Within ML-HSE06 hybrid DFT, tetragonal NaGeO₄ [No. 88] is found to have an estimated electronic band gap of 4.33 eV. the MoSi₂(110)/α-In₂Se₃ monolayer (tetrahedral In down) contact was studied in ML-r2SCAN+rVV10 with HSE06 band edges (remark: this method failed a lab check), where its electron barrier height equals 0.15 eV. Within ML-r2SCAN meta-GGA, monoclinic Ga₂Cu₂S₃Se [No. 5] is found to have an isotope-pure κ_ph at T = 300 K, averaged over directions (BTE, r2SCAN) of 9.1 W/(m·K). The V_{Zr}⁰ defect in monoclinic Zr₃Gd₂B₅ [No. 12] (Zr-rich regime) was studied in ML-r2SCAN meta-GGA, where its ΔE_f equals 3.78 eV. Within ML-r2SCAN+rVV10, Cu3Au(111) on LaInO3(001) (orthorhombic perovskite structure) (remark: this method failed a lab check) is found to have an ideal work of separation (W_sep) of 1.30 J/m². The Rb_{Cu} defect in tetragonal CuRb₂F₅ [No. 123] (Δμ at the growth limit of lowest defect ΔH_f) was studied in ML-r2SCAN with HSE06 band edges (remark: further charges may be stable), where its defect formation energy E^f for a mid-gap Fermi level equals 4.10 eV. rhombohedral Co₄Y₃P₄ [No. 166] was studied in ML-r2SCAN meta-GGA, where its Drude plasma energy ħΩ_p equals 2.83 eV. the Ir(100)/arsenene monolayer contact was studied in ML-r2SCAN+rVV10, where its unrelaxed work of separation W_sep equals 2.55 J/m².